Crystal  Space group  Case  Method  Remark  Result
a-B0.6Ga0.4O1.5 gate dielectric on GaSb  -  -  ML-r²SCAN with hybrid band edges  a learned potential made the glass; this method failed a lab check  electron injection barrier 2.0 eV
Ti2CoBe  Fm-3m, no. 225  -  ML-DFT-r2SCAN  -  K0 143 GPa
MgP2  Pna21, no. 33  O_P center  an ML model of the study of a defect (r²SCAN, against HSE06's band edges)  further charges may be stable  defect formation energy (DFE) with EF at the center of the band gap, under defect-favoring growth conditions 2.9 eV
Al4Cu6AgPd  P-3m1, no. 164  -  ML-DFT-r2SCAN  -  heat of formation -0.2 eV per atom
AlW(PO4)3  P-1, no. 2  -  ML-r²SCAN+U  -  K0 64 GPa
Al23.2Sc16.8O60 glass  -  -  ML-r²SCAN+rVV10  a learned potential made the glass  modulus of elasticity 142 GPa
amorphous Sn54Te28Se18  -  -  ML-DFT-r2SCAN  a learned potential made the glass  static k value 38
H16C10N4O3  P2/c  -  ML-r²SCAN, quasi-harmonic to first order  -  r2SCAN-calculated average linear thermal expansivity at room temperature 24 ppm/K
ZrFePo  F-43m  -  ML-DFT-HSE06  -  ε∞ 18
AgHgCl3  Pnma, no. 62  -  ML-DFT-HSE06  -  estimated energy band gap 2.9 eV
Sr2Ag7V  P-4m2, no. 115  -  ML-DFT-r2SCAN  -  plasma frequency 3.1 eV
RuAl/Si(111) stack, with Bi segregated at the interface  -  -  ML-r²SCAN with HSE06 band edges  this method failed a lab check  electron Schottky barrier 0.5 eV